About these data: all values are estimated by a machine-learned model of the named method and are neither calculated nor measured. Some random noise has been added.

Next is a defect pair in AlN with Sb on the Al sublattice next to the Na_Al substitutional defect, where ML-estimated HSE06 puts the defect binding energy (pair and separate parts all uncharged, positive means bound) at 5.0 eV.
Entry for the Sb(0001)/ZrO2-ended cubic perovskite-type BaZrO3(001) junction incorporating an amount of O equivalent to 0.38 ML (remark: not checked against measurements): ML-estimated r2SCAN work of separation = 0.31 J/m².
At the ML-estimated HSE06 level, the overall cluster binding energy (all species neutral, positive when more stable than the fully separated parts) for a dopant-vacancy complex of composition Te2P2V in germanium is about 8.0 eV.
This section concerns Se at a site normally held by Si at the interface of Pt3Si on SiGe(110) (remark: an idealized interface), whose bulk-to-interface transfer energy (dopant energy at the best interface site minus that in the semiconductor) in ML-estimated r2SCAN is -2.13 eV.
The value we adopt for the ML-estimated r2SCAN segregation energy (negative when the best interface site is more stable than a site inside the semiconductor) of the S_i defect at the interface between Pt3In (relaxed from COD 9009698) and Si(110) (remark: an idealized interface) is about -1.90 eV.
In the case of the YSi (CrB type)/SiGe(001) interface with the Al_Si substitutional defect (remark: an idealized interface), the interface segregation energy (referenced to the dopant inside the semiconductor, negative if the best interface site attracts it) from ML-estimated r2SCAN is -0.7 eV.
For the relaxed work of separation (impurity left on the energetically preferred surface) for TiN(001) on Mo-ended CuAl2-type Mo2B(001) with Mg at 0.38 monolayer coverage trapped beneath the film (remark: this method has passed no lab check, and failed one on pairs that react), the ML-estimated r2SCAN+rVV10 value is 1.9 J/m2.
ML-estimated HSE06 | the Ag_i defect next to one Cr atom in an interstitial position in germanium | binding energy (energy released when two neutral defects form a neutral pair) | 0.9 eV
Turning to the complex formed when a single vanadium interstitial joins a monovacancy with one N substituted in its first shell in Ge (remark: all defects neutral), the ML-estimated HSE06 stepwise interstitial binding energy amounts to 4.3 eV.
The value we adopt for the ML-estimated r2SCAN bulk-to-interface transfer energy (dopant energy at the best interface site minus that in the semiconductor) of substitutional B located at the SiGe(001)/Sr boundary (remark: an idealized interface) is -0.28 eV.
Estimated binding energy for Sc occupying one Zn site and an interstitial Ti atom on neighbouring sites in InGaZnO4 (P2/m) (remark: all defects neutral) (ML-estimated HSE06): -0.7 eV.
